Estimates, from a fitted model

# ML-estimated band-gap energy [eV]; ML-estimated highest zone-centre phonon frequency [cm-1]; ML-estimated volume per atom [Å³ per atom]; ML-estimated thermal conductivity [W/(m K)]
Ag2Bi2Se3S 0.56, 230, 24.5, 0.354
CeFe2O4 0.88, 672, 12.56, 3.81
Gd3B2O6Cl3 5.93, 1215, 15.03, 2.77
VSe5 0.70, 346, 24.0, 2.22
Ni3Se5 0.13, 258, 17.25, 7.0
F2Sr0.05Xe0.95 3.99, 537, 21.7, 1.18
NaSnIO4 3.24, 746, 15.55, 1.49
Sr3Tb2O5H2 3.87, 1133, 15.11, 2.26